Approximate values: calculated results with some random noise added.

We consider an amorphous Ti0.50Ge0.50 contact on Ge (sample 2) with Se in place of the Ge atom at site 7 in the film (adjacent to 4 Ti and 1 Ge), for which the approximate r2SCAN (Ansatz, on VASP's structure, k points: 4) change in n-type Schottky barrier height is about 0.06 eV.
The approximate r2SCAN (VASP, relaxed) prediction for the change in n-type Schottky barrier height of the In-for-Si substitution in layer 1 of a-Ti0.50Si0.50/Si interface sample 9 (site 2, NN: 5 Ti + 2 Si) is about 0.2 eV.
As for the Sb-for-Si substitution at plane 2, site 1 (4-fold coordinated by Si) in a-Ti0.50Si0.50-on-Si contact sample 1, the change in n-type Schottky barrier height with approximate HSE06 with spin–orbit coupling comes out at -0.16 eV.
For As replacing Ge at site 4 of an amorphous Ti0.62(Si,Ge)0.38 film in contact with Si0.5Ge0.5 (sample 1, coordination: 4 Ti, 1 Ge, 2 Si), approximate HSE06 with spin–orbit coupling gives the change in n-type Schottky barrier height as 0.16 eV.
Note on an amorphous Ti0.50(Si,Ge)0.50 contact to Si0.5Ge0.5 (sample 11) with one Ge atom in the film (site 3, coordinated to 1 Ti and 3 Ge) replaced by Sb: change in n-type Schottky barrier height with approximate HSE06 with spin–orbit coupling is about -0.11 eV.
If you need the change in n-type Schottky barrier height for the S-for-Ge substitution in layer 1 of a-Ti0.50Ge0.50/Ge interface sample 3 (site 4, NN: 2 Ti + 3 Ge), approximate r2SCAN (VASP, relaxed) gives about -0.4 eV.
Density functional theory with approximate HSE06 with spin–orbit coupling puts the change in n-type Schottky barrier height for P_Si at the a-Ti0.50(Si,Ge)0.50/Si0.5Ge0.5 contact (sample 12, plane 3, site 2, neighbours: 2 Ge, 2 Si) at about -0.9 eV.
The predicted change in n-type Schottky barrier height for substitutional As on Si site 11, coordinated by 4 Ti and 3 Si, on the film side of the interface between Si and amorphous Ti0.50Si0.50 (wide sample 5), using approximate HSE06 (Ansatz, unrelaxed), is -0.1 eV.
With exchange and correlation described by approximate HSE06 with spin–orbit coupling, the change in n-type Schottky barrier height for a-Ti0.50(Si,Ge)0.50/Si0.5Ge0.5 contact sample no. 6 with P_Ge at film site no. 6 (5 Ti + 2 Si coordination) is 0.02 eV.
Within approximate r2SCAN (Ansatz, on VASP's structure, k points: 3), the change in n-type Schottky barrier height for S for Ge in plane 1 (site 7, with 3 Ti, 2 Ge and 1 Si as neighbours) at a contact of amorphous Ti0.50(Si,Ge)0.50 on Si0.5Ge0.5, wide sample 3 comes to about 0.0 eV.
Result for substitutional S at the Ge site with 5 Ti and 1 Ge neighbours (site 15) on the amorphous side of the a-Ti0.50(Si,Ge)0.50/Si0.5Ge0.5 interface (wide sample 7), approximate r2SCAN (VASP, relaxed) level, change in n-type Schottky barrier height: about -0.03 eV.
Estimated change in n-type Schottky barrier height for the B-for-Si substitution in layer 2 of a-Zr0.50Si0.50/Si interface sample 2 (site 2, NN: 1 Zr + 4 Si) (approximate HSE06 with spin–orbit coupling): about 0.55 eV.
Density functional theory with approximate r2SCAN (Ansatz, unrelaxed) puts the change in n-type Schottky barrier height for the S-for-Si substitution at plane 5, site 4 (4-fold coordinated by Si) in a-Ti0.50Si0.50-on-Si contact sample 1 at about -0.27 eV.
Result for B for Si in plane 4 (site 1, with 4 Si as neighbours) at a contact of amorphous Ti0.50Si0.50 on Si, sample 26, approximate HSE06 with spin–orbit coupling level, change in n-type Schottky barrier height: about 0.7 eV.
In approximate r2SCAN (VASP, relaxed, k points: 4), the change in n-type Schottky barrier height associated with Se_Si at the a-Ti0.33(Si,Ge)0.67/Si0.5Ge0.5 contact (sample 4, plane 3, site 1, neighbours: 3 Ge, 1 Si) is -0.65 eV.
Property: change in n-type Schottky barrier height; system: Sb for Si in plane 2 (site 2, with 4 Si as neighbours) at a contact of amorphous Ti0.50Si0.50 on Si, sample 10; approximate HSE06 with spin–orbit coupling value: -0.3 eV.
